Estimates, from a fitted model

Columns: ML-estimated atomic volume [Å³]; ML-estimated bulk modulus [gigapascals]; ML-estimated Young modulus [GPa]
CsMo2O8Sm | 17.01 49.3 56
Cl6Cs2HIn | 29.2 13.7 18.3
Bi2K3La | 40.1 20.3 27.3
Y3CrB7 | 11.53 173 333
Ba5Ni3 (I4/mcm) | 37.5 17.2 18.4
TmFe4Mn3O12 | 10.19 191 215
YCa2Cu2AuO7 | 12.68 112 140
YNiGa | 18.11 92 105
CeCr2O6Sc | 10.97 193 241
F14K5Nb3S3 | 18.06 23.1 34.5
MoRb2Se4 (Pnma) | 33.8 14.1 16.1
AlC4HgN4 | 20.9 20.0 15.5
As7Ca2Os12 | 15.61 217 237
AsBCaO5 | 11.41 104 138
In2Mg2O9Si2 | 11.08 141 185
Sc11Rb6NO18 | 14.80 103 140
GdMgRh | 21.0 73 73
thallous pyrophosphate | 17.97 25.0 29.5
Co2F8Ni | 12.19 42.1 81
RbAs3O8 | 13.71 60 93
Al2F2Fe2GeO6 | 10.81 144 172
Cl6Te4Zr | 30.7 16.8 22.4
Ga2Pd2V | 14.78 152 137
CrHSF10 | 13.02 12.4 19.9
Be3V4H20C4N2O12 | 8.94 37.4 55
WBa5O8 (P21/c) | 17.71 84 90
Cl9GaW9 | 21.0 49.1 44.5
Ag2C4O4Zn | 14.60 36.8 38.7
AsCrOY | 16.38 89 104
IrKO6P | 14.52 45.6 67
CaCeI4 | 39.2 18.3 23.5
Cs2H9C5O3F | 11.80 14.7 19.3